crystal, space group, system, theory, remark, result
Ba7Bi4O, C2/m, interstitial H, "an ML model of the study of a defect (r²SCAN+rVV10, against HSE06's band edges)", further charges may be stable, "defect formation energy E_f (E_F at midgap, most favorable chemical potentials) 0.4 eV"
Bi2Se3, Pnma, "Bi on Se's site, in the growth that favours it most", ML-r²SCAN+rVV10 with HSE06 band edges, further charges may be stable, formation energy ΔE_f with the Fermi level at the center of the bandgap 0.8 eV
HgAg2GeTe2S2, "C2, No. 5", "point defect La_S, in the growth regime where the defect forms most readily", ML-r²SCAN+rVV10 with HSE06 band edges, further charges may be stable, formation energy ΔE_f with the Fermi level at the center of the bandgap 2.3 eV
Ga4CdSb4Se, "R3m, No. 160", "point defect v_Se, in the growth regime where the defect forms most readily", ML-r²SCAN with HSE06 band edges, further charges may be stable, formation energy ΔE_f with the Fermi level at the center of the bandgap 1.3 eV